{"compound": "tetragonal CuAu(101)/tetragonal zinc fluoride (110) stack", "method": "ML-r²SCAN+rVV10 with HSE06 band edges", "remark": "this method failed a lab check", "Schottky barrier to the conduction band [eV]": 1.5}
{"compound": "lanthanum monotelluride/indium phosphide (001) stack", "method": "ML-r²SCAN with HSE06 band edges", "remark": "this method failed a lab check", "Schottky barrier to the conduction band [eV]": 0.2}
{"compound": "Ag6Ga4In3O18Tb3 (01-12) surface", "space_group": "R-3, #148", "method": "ML-RPBE", "adsorption energy of atomic oxygen at the GGA-RPBE level [eV]": 3.0}
{"compound": "CCdFKO3", "space_group": "P-6c2, #188", "method": "ML-r²SCAN", "ε∞ (r2SCAN)": 2.5}
{"compound": "In0.5625Al0.4375As0.5625P0.4375/In0.375Ga0.625P on GaAs(110)", "method": "ML-HSE06 + spin-orbit coupling", "remark": "this method failed a lab check", "valence band discontinuity ΔEv (positive if higher in In0.5625Al0.4375As0.5625P0.4375) [eV]": 0.2}
{"compound": "Ga2Mg3Se6 (010) surface", "space_group": "C2, #5", "method": "ML-r²SCAN", "surface energy [J/m2]": 0.5}
{"compound": "Hf", "space_group": "Im-3m, #229", "system": "dilute solid solution of vanadium", "method": "ML-r²SCAN", "heat of solution ΔH_sol from the pure element [eV]": 0.5}
{"compound": "AgGaHf2O6", "space_group": "Cm, #8", "method": "ML-PBEsol", "predicted band gap Eg [eV]": 2.1}